Neural-network predictions (not calculations):

Task: estimate the ML-r2SCAN result for Ba3(BO3)(PO4) (No. 186).
Answer: r2SCAN band gap without spin-orbit coupling 3.80 eV